Surrogate-model predictions

P63/mmc V2GaC(0001) on F-43m GaAs(111)B was studied in ML-r²SCAN+rVV10 (remark: this method failed a lab check: work of separation), where its work per unit area to separate the interface into two free surfaces equals 3.43 J/m2.

monoclinic CuAl(001) on an orthorhombic PtGeSe(010) substrate was studied in ML-r²SCAN+rVV10 (remark: this method failed a lab check: work of separation), where its work per unit area to separate the interface into two free surfaces equals 1.42 J/m2.

Fd-3m HfMo2(111) on Im-3m Fe(100) was studied in ML-r²SCAN+rVV10, where its work per unit area to separate the interface into two free surfaces equals 4.53 J/m2.

Within ML-r²SCAN+rVV10, cubic HoTe(100) on a cubic ScSb(100) substrate is found to have a work per unit area to separate the interface into two free surfaces of 1.32 J/m2.

Within ML-r²SCAN+rVV10, hexagonal Sm(0001) on a ζ-Fe2N-type W2C(101) substrate is found to have a work per unit area to separate the interface into two free surfaces of 3.95 J/m2.

trigonal Sc2C(0001) on a hexagonal Ru2B3(10-12) substrate was studied in ML-r²SCAN+rVV10, where its work per unit area to separate the interface into two free surfaces equals 3.87 J/m2.

Within ML-r²SCAN+rVV10, orthorhombic Ba3P4(110) on a cubic CdSe(100) substrate is found to have a work per unit area to separate the interface into two free surfaces of 0.87 J/m2.

P6/mmm ScB2(11-20) on I-42m Ag2ZnSnS4(103) was studied in ML-r²SCAN+rVV10 (remark: this method failed a lab check: work of separation), where its work per unit area to separate the interface into two free surfaces equals 2.45 J/m2.

Sn(100) on top of N-terminated antiperovskite-type Ti3AlN(001) was studied in ML-r²SCAN+rVV10 (remark: this method has passed no lab check, and failed one on pairs that react), where its reversible work per unit area to separate the interface into two free surfaces equals 2.01 J/m2.

Within ML-r²SCAN+rVV10, Zn(0001) on top of fluorite-type NiSi2(110) (remark: this method has passed no lab check, and failed one on pairs that react) is found to have a reversible work per unit area to separate the interface into two free surfaces of 1.7 J/m2.

body-centered cubic V(110) on a delafossite PtCoO2(01-12) substrate was studied in ML-r²SCAN+rVV10, where its work per unit area to separate the interface into two free surfaces equals 4.57 J/m2.

Within ML-r²SCAN+rVV10, Pt(111) on top of cubic perovskite-type SrVO3(110) (remark: this method has passed no lab check, and failed one on pairs that react) is found to have a reversible work per unit area to separate the interface into two free surfaces of 1.3 J/m2.